Please note that all values here are machine-learned estimates of the indicated method's results, not actual calculations or measurements. Some random noise has been added.

Surrogate DFT-HSE06 Eb for neutral pair from neutral constituents (energy cost of separating the pair) for Br on Ge's site next to N on Si's site in zinc-blende SiGe (F-43m, an ordered alloy): 2.6 eV.
Note on selenium at a site normally held by Si located at the Si(110)/BaGe6 boundary (remark: an idealized interface): segregation energy (final minus initial energy as the dopant leaves the semiconductor interior for the best interface site) with surrogate DFT-r2SCAN is -1.78 eV.
For a bromine–hydrogen defect pair (BrSi–HSi) in Si-I, the binding energy (positive if they attract) (between neutral defects) expected from surrogate DFT-HSE06 is 3.3 eV.
The surrogate DFT-r2SCAN value of the best-site segregation energy for a single arsenic atom replacing Si at the boundary between Si(110) and a film of TiPt3 (remark: an idealized interface) is -1.1 eV.
In the case of the Au(001)/WO3(001) interface with 9.2e14 aluminum atoms per square centimetre (remark: this method failed a lab check: a work of adhesion's change between two substrates), the relaxed interfacial work of separation from surrogate r2SCAN+rVV10 is 1.3 J/m².
Property: overall cluster binding energy (all species neutral, positive when more stable than the fully separated parts); system: a vacant site bordered by two N and two S in substitutional positions in diamond cubic Si (Fd-3m); surrogate DFT-HSE06 value: 10.7 eV.
For a system consisting of the gold interstitial at the Si(110) face beneath a layer of ZrSi (remark: an idealized interface), the surrogate DFT-r2SCAN bulk-to-interface transfer energy (dopant energy at the best interface site minus that in the semiconductor) is about -2.9 eV.
The entry for an extra oxygen atom between lattice sites at the buried interface of YGa-covered Ge(001) (remark: an idealized interface) records the surrogate DFT-r2SCAN segregation energy (energy change on moving the dopant from inside the semiconductor to its most stable interface site) as about -3.2 eV.
Here the pair binding energy for neutral pair from neutral constituents (energy released on pairing) for Co on La's site next to interstitial F in hexagonal La2O3 (P-3m1) is given by surrogate DFT-HSE06 as 0.75 eV.
Note on substitutional bromine on the Se site paired with rhenium occupying one W site at nearest-neighbour distance in 1L-WSe2: defect-pair binding energy (all species neutral, positive for attraction) with surrogate DFT-HSE06 is about 1.0 eV.
The complex binding energy (neutral defects, > 0 is attractive) obtained with surrogate DFT-HSE06 for the Fe-N pair (Fe(Ti)–N(O)) in rutile TiO2 is 1.3 eV.
We report the surrogate DFT-r2SCAN best-site segregation energy for the SrGe/Si(110) interface with the gallium-on-Si substitution (remark: an idealized interface) as -0.74 eV.
The surrogate DFT-r2SCAN value of the segregation energy (dopant energy at the best interface site minus that inside the semiconductor) for one tantalum atom in an interstitial position located at the SiGe(001)/a-Ca0.8Ge0.2O1.2 boundary (remark: an idealized interface; a learned potential made the glass) is -2.3 eV.
